{"compound": "InGaP (50% In)/InAlP (31.25% In) heterojunction grown on GaP(001)", "method": "ML-HSE06 + spin-orbit coupling", "remark": "this method failed a lab check", "ΔEv (first layer relative to the second layer) [eV]": 0.4}
{"compound": "AlGaP (56.25% Al)/GaAs heterojunction grown on GaAs(001)", "method": "ML-HSE06 + spin-orbit coupling", "remark": "this method failed a lab check", "ΔEv (first layer relative to the second layer) [eV]": -0.6}
{"compound": "Al0.1875Ga0.8125N/In0.375Al0.5625Ga0.0625N on GaN(0001)", "method": "ML-HSE06 + spin-orbit coupling", "remark": "this method failed a lab check", "ΔEv (first layer relative to the second layer) [eV]": -0.2}
{"compound": "InAlAs (87.5% In)/ZnSeTe (93.75% Te) heterojunction grown on In0.5625Ga0.4375Sb(110)", "method": "ML-HSE06 + spin-orbit coupling", "remark": "this method failed a lab check", "ΔEv (first layer relative to the second layer) [eV]": 0.2}